ML estimates for possibly hypothetical materials (not calculations):

At the ML-r2SCAN level, MgIn on 3C-SiC(001) shows a specific interfacial energy of 1.7 J m⁻².
According to ML-r2SCAN, an ErAu/AlGaAs₂(001) stack has a specific interfacial energy of -0.2 J m⁻².
At the ML-r2SCAN level, an YSb/AlGaN₂(0001) stack shows a specific interfacial energy of 0.8 J m⁻².
According to ML-r2SCAN, a TaSi₂/AlGaAs₂(110) stack has a specific interfacial energy of 1.6 J m⁻².
According to ML-r2SCAN, a ZrSi₂/AlGaN₂(101̄0) stack has a specific interfacial energy of 0.9 J m⁻².
At the ML-r2SCAN level, TiAl3 on c-BN(110) shows a specific interfacial energy of 3.2 J m⁻².
According to ML-r2SCAN, a Tl/BP(001) stack has a specific interfacial energy of 1.1 J m⁻².
At the ML-r2SCAN level, a TiAl₃/GaSb(110) stack shows a specific interfacial energy of 1.1 J m⁻².
At the ML-r2SCAN level, HfN on ZnSe(110) shows a specific interfacial energy of 0.9 J m⁻².
According to ML-r2SCAN, a TaMoN/α-Ga₂O₃(0001) stack has a specific interfacial energy of -2.1 J m⁻².
At the ML-r2SCAN level, Pt3Te4 on AlN(10-10) shows a specific interfacial energy of 2.1 J m⁻².
According to ML-r2SCAN, a RuZn₃/Si(001) stack, with Ca segregation has a specific interfacial energy of 0.4 J m⁻².
At the ML-r2SCAN level, a CrP₂/GaN(0001) stack shows a specific interfacial energy of 1.8 J m⁻².
According to ML-r2SCAN, a TiAl₂/InAs(110) stack has a specific interfacial energy of 0.9 J m⁻².
According to ML-r2SCAN, a Cr₃Ga/GaAs(001) stack has a specific interfacial energy of 1.7 J m⁻².
At the ML-r2SCAN level, TiH2 on AlSb(001) shows a specific interfacial energy of 1.1 J m⁻².